Surrogate-model predictions

- R-3m Sb(0001) on P-3m1 MgI2(01-11): estimated r²SCAN+rVV10 (remark: this method failed a lab check: work of separation) ideal work of separation (W_sep) 0.2 J m-2
- Pm-3m HfIr3(110) on Cmmm Nb5B6(010): estimated r²SCAN+rVV10 ideal work of separation (W_sep) 5.5 J m-2
- Im-3m Mo(100) on Immm RbO(001): estimated r²SCAN+rVV10 (remark: this method failed a lab check: work of separation) ideal work of separation (W_sep) 0.3 J m-2
- hexagonal Zr(101̄1) with a tetragonal TiGa₃(101) overlayer: estimated r²SCAN+rVV10 ideal work of separation (W_sep) 3.4 J m-2
- tetragonal VNi₃(001) with a cubic SrHg(100) overlayer: estimated r²SCAN+rVV10 ideal work of separation (W_sep) 2.4 J m-2
- orthorhombic GeS(100) with a cubic VN(100) overlayer: estimated r²SCAN+rVV10 (remark: this method failed a lab check: work of separation) ideal work of separation (W_sep) 0.8 J m-2
- cubic Mg₂Si(111) with a cubic V₃Sb(111) overlayer: estimated r²SCAN+rVV10 (remark: this method failed a lab check: work of separation) ideal work of separation (W_sep) 2.1 J m-2
- Pm-3m ScAl3(111) on C2/m As2Te3(100): estimated r²SCAN+rVV10 (remark: this method failed a lab check: work of separation) ideal work of separation (W_sep) 1.1 J m-2
- cubic TiIr₃(100) with an orthorhombic V₂B₃(010) overlayer: estimated r²SCAN+rVV10 ideal work of separation (W_sep) 5.6 J m-2
- tetragonal AlInP₂(112) [zincblende (110)] with a Cu3Au-type HfIr₃(100) overlayer: estimated r²SCAN+rVV10 (remark: this method failed a lab check: work of separation) ideal work of separation (W_sep) 4 J m-2
- cubic VH₂(110) with a tetragonal Mo₃B₂(201) overlayer: estimated r²SCAN+rVV10 ideal work of separation (W_sep) 3.7 J m-2
- cubic perovskite RbGeI₃(100) with a tetragonal BaTiO₃(100) overlayer: estimated r²SCAN+rVV10 ideal work of separation (W_sep) 0.7 J m-2